Surrogate-model predictions for possibly hypothetical materials (not simulated directly).

MgBi6S8 [Fm-3m] by ML-r2SCAN => hydrostatic bulk modulus 58 GPa
WZrPd [P4/mmm, tetragonal] by ML-r2SCAN => interband ε2 (0.75 eV) 28
LiGeCl4 [Pbcn, orthorhombic] by ML-r²SCAN+rVV10 shifted to the HSE06 gap => direct absorption at 589 nm 0 per μm
MnSc2TiO6 [R3, rhombohedral] by ML-r²SCAN+U shifted to the HSE06 gap => refractive index at 589 nm (along c) 2.2
RaVO2(AsO4) [P21/c] by ML-r2SCAN => strongest infrared line's intensity 978 km/mol
Na2MgHfSe4 [P2/m, monoclinic] by ML-r²SCAN+rVV10 => hydrostatic bulk modulus 47 GPa
SrLa2ReC [P4/mmm, tetragonal] by ML-r²SCAN+rVV10 => Debye temperature 236 K
MgPd6In8 [R-3, rhombohedral] by ML-r2SCAN => reflectance (450 nm) 55 %
MoAu9B2 [P4/mmm] by ML-r2SCAN => interband ε2 (5 eV) 6.6
hexagonal Ti2AlN(10-10) contact to tetragonal YPO4(100) by ML-r²SCAN+rVV10 with HSE06 band edges (remark: this method failed a lab check) => hole barrier 5.3 eV
Hg2Zn3Te5 [I-42d, tetragonal] by ML-r²SCAN+rVV10 => elastic constant (C12) 34 GPa
Nb2CoNi [P4/mmm] by ML-r2SCAN => estimated band gap with spin-orbit coupling 0.0 eV
Ga2MgMnS4Br2 [C2/m, monoclinic] by ML-r2SCAN => distance to the next valence band of its spin 0.05 eV
Pd5Ge [Pmmm, orthorhombic] by ML-r2SCAN => interband ε2 (1.5 eV) 30
BiNiO2F [P4mm, tetragonal] by ML-r²SCAN+rVV10 => vibrational free energy (50 K) 53 meV/atom
NiTa2F12 [P-1, triclinic] by ML-r²SCAN+U+rVV10 => log moment slope with log volume 0.0